# Surrogate-model predictions for possibly hypothetical materials (not first-principles results)

formula & functional & remark & result \\
\hline
amorphous Lu$_{0.7}$Sn$_{0.3}$O$_{1.65}$ on top of 4H-SiC & ML-r²SCAN with hybrid band edges & a learned potential made the glass; this method failed a lab check & CBO (Lu$_{0.7}$Sn$_{0.3}$O$_{1.65}$ relative to 4H-SiC) -0.7 eV \\
amorphous Ga$_{0.6}$Y$_{0.4}$O$_{1.5}$ on top of Si & ML-r²SCAN with hybrid band edges & a learned potential made the glass; this method failed a lab check & CBO (Ga$_{0.6}$Y$_{0.4}$O$_{1.5}$ relative to Si) 0.4 eV \\
amorphous In$_2$Si$_2$O$_7$ on top of single-layer MoS$_2$ & ML-r²SCAN with hybrid band edges & a learned potential made the glass; this method failed a lab check & CBO (In$_2$Si$_2$O$_7$ relative to MoS$_2$) 0.3 eV \\
amorphous Nb$_{0.8}$Ti$_{0.2}$O$_{2.4}$ on top of single-layer WS$_2$ & ML-r²SCAN with hybrid band edges & a learned potential made the glass; this method failed a lab check & CBO (Nb$_{0.8}$Ti$_{0.2}$O$_{2.4}$ relative to WS$_2$) -0.1 eV \\
amorphous Nb$_{0.9}$Ta$_{0.1}$O$_{2.5}$ on top of GaN & ML-r²SCAN with hybrid band edges & a learned potential made the glass; this method failed a lab check & CBO (Nb$_{0.9}$Ta$_{0.1}$O$_{2.5}$ relative to GaN) 0.8 eV \\
amorphous InO$_{0.91}$N$_{0.39}$ on top of 4H-SiC & ML-r²SCAN with hybrid band edges & a learned potential made the glass; this method failed a lab check & CBO (In$_1$O$_{0.91}$N$_{0.39}$ relative to 4H-SiC) -1.8 eV \\
monolayer WSe2/TbTaO4 interface & ML-r²SCAN with hybrid band edges & a learned potential made the glass; this method failed a lab check; 4f levels left out & CBO (TbTaO$_4$ relative to WSe$_2$) 1.5 eV \\
amorphous B$_{0.5}$Zr$_{0.5}$O$_{1.07}$N$_{0.46}$ on top of single-layer MoS$_2$ & ML-r²SCAN with hybrid band edges & a learned potential made the glass; this method failed a lab check & CBO (B$_{0.5}$Zr$_{0.5}$O$_{1.07}$N$_{0.46}$ relative to MoS$_2$) 1.7 eV \\
amorphous Lu$_2$Ti$_2$O$_7$ on top of 4H-SiC & ML-r²SCAN with hybrid band edges & a learned potential made the glass; this method failed a lab check & CBO (Lu$_2$Ti$_2$O$_7$ relative to 4H-SiC) -0.2 eV \\
amorphous Nb$_{0.7}$Sm$_{0.3}$O$_{2.2}$ on top of single-layer WS$_2$ & ML-r²SCAN with hybrid band edges & a learned potential made the glass; this method failed a lab check; 4f levels left out & CBO (Nb$_{0.7}$Sm$_{0.3}$O$_{2.2}$ relative to WS$_2$) 0.6 eV \\
amorphous Ba$_{0.7}$La$_{0.3}$O$_{1.15}$ on top of InGaAs$_2$ & ML-r²SCAN with hybrid band edges & a learned potential made the glass; this method failed a lab check & CBO (Ba$_{0.7}$La$_{0.3}$O$_{1.15}$ relative to InGaAs$_2$) 2.0 eV \\
amorphous Si$_{0.7}$Hf$_{0.3}$O$_{1.22}$N$_{0.52}$ on top of single-layer WSe$_2$ & ML-r²SCAN with hybrid band edges & a learned potential made the glass; this method failed a lab check & CBO (Si$_{0.7}$Hf$_{0.3}$O$_{1.22}$N$_{0.52}$ relative to WSe$_2$) 1.5 eV \\
amorphous Al$_{0.7}$Sn$_{0.3}$O$_{1.65}$ on top of Si$_3$Ge & ML-r²SCAN with hybrid band edges & a learned potential made the glass; this method failed a lab check & CBO (Al$_{0.7}$Sn$_{0.3}$O$_{1.65}$ relative to Si$_3$Ge) 0.2 eV \\
amorphous La0.7B0.3O1.5 on 4H-SiC & ML-r²SCAN with hybrid band edges & a learned potential made the glass; this method failed a lab check & CBO (La$_{0.7}$B$_{0.3}$O$_{1.5}$ relative to 4H-SiC) 0.8 eV \\
amorphous B$_{0.8}$Ti$_{0.2}$O$_{1.6}$ on top of 4H-SiC & ML-r²SCAN with hybrid band edges & a learned potential made the glass; this method failed a lab check & CBO (B$_{0.8}$Ti$_{0.2}$O$_{1.6}$ relative to 4H-SiC) 1.4 eV \\
amorphous Nb$_{0.8}$Al$_{0.2}$O$_{2.3}$ on top of Si & ML-r²SCAN with hybrid band edges & a learned potential made the glass; this method failed a lab check & CBO (Nb$_{0.8}$Al$_{0.2}$O$_{2.3}$ relative to Si) 0.2 eV \\
amorphous Al$_{0.7}$Lu$_{0.3}$O$_{1.5}$ on top of 4H-SiC & ML-r²SCAN with hybrid band edges & a learned potential made the glass; this method failed a lab check & CBO (Al$_{0.7}$Lu$_{0.3}$O$_{1.5}$ relative to 4H-SiC) 0.8 eV \\
amorphous Al0.6Zr0.4O1.7 on InGaAs2 & ML-r²SCAN with hybrid band edges & a learned potential made the glass; this method failed a lab check & CBO (Al$_{0.6}$Zr$_{0.4}$O$_{1.7}$ relative to InGaAs$_2$) 2.9 eV \\
amorphous Ge$_{0.9}$Sc$_{0.1}$O$_{1.95}$ on top of 4H-SiC & ML-r²SCAN with hybrid band edges & a learned potential made the glass; this method failed a lab check & CBO (Ge$_{0.9}$Sc$_{0.1}$O$_{1.95}$ relative to 4H-SiC) 0.1 eV \\
amorphous Ca0.5P0.5O1.5N0.17 on GaN & ML-r²SCAN with hybrid band edges & a learned potential made the glass; this method failed a lab check & CBO (Ca$_{0.5}$P$_{0.5}$O$_{1.5}$N$_{0.17}$ relative to GaN) 3.3 eV \\
amorphous Ti$_{0.9}$Nb$_{0.1}$O$_{2.05}$ on top of GaN & ML-r²SCAN with hybrid band edges & a learned potential made the glass; this method failed a lab check & CBO (Ti$_{0.9}$Nb$_{0.1}$O$_{2.05}$ relative to GaN) 0.6 eV \\
amorphous Ca$_{0.7}$Si$_{0.3}$O$_{1.3}$ on top of single-layer MoS$_2$ & ML-r²SCAN with hybrid band edges & a learned potential made the glass; this method failed a lab check & CBO (Ca$_{0.7}$Si$_{0.3}$O$_{1.3}$ relative to MoS$_2$) 3.5 eV \\
amorphous Be$_{0.6}$Ga$_{0.4}$O$_{1.2}$ on top of single-layer MoTe$_2$ & ML-r²SCAN with hybrid band edges & a learned potential made the glass; this method failed a lab check & CBO (Be$_{0.6}$Ga$_{0.4}$O$_{1.2}$ relative to MoTe$_2$) 1.3 eV \\
amorphous Hf$_{0.7}$Y$_{0.3}$O$_{1.85}$ on top of SiGe$_3$ & ML-r²SCAN with hybrid band edges & a learned potential made the glass; this method failed a lab check & CBO (Hf$_{0.7}$Y$_{0.3}$O$_{1.85}$ relative to SiGe$_3$) 2.4 eV \\